Q: What does ML-r²SCAN give for the (110) BaB2C4 surface (Ama2)?
A: The surface energy per unit area is 1.1 J/m².

Task: estimate the ML-r2SCAN+rVV10 with HSE06 band edges result for interstitial In (In_{i}) in InAg3I6 (C2) (remark: further charges may be stable).
Answer: (0/+) donor level above the valence band 1.7 eV

Task: estimate the ML-r²SCAN result for crystalline MoZr/a-HfSiO4, interfacial oxygen 2 nm⁻² (remark: a learned potential made the glass; this method failed a lab check).
Answer: eWF 4.0 eV

Task: estimate the ML-r²SCAN result for the (10-12) Au4Sn2YLa surface (P63/mmc).
Answer: WF 3.8 eV

Q: What does ML-r2SCAN+rVV10 give for the ML PtTe2/Pd (100) interface?
A: The ideal work of separation (unrelaxed) is 2.1 J/m².

Task: estimate the ML-r²SCAN result for Ni5PdS8 (F-43m).
Answer: modulus of rigidity 39 GPa

Task: estimate the ML-r2SCAN+rVV10 result for amorphous 85.1BaO–14.9Al2O3 (mol%) (remark: a learned potential made the glass).
Answer: mass density ρ_m 5.1 g cm⁻³

Task: estimate the ML-r2SCAN with HSE06 band edges result for GaAs (100) contacted by La3In (remark: this method failed a lab check).
Answer: E_c − E_F at the interface 0.2 eV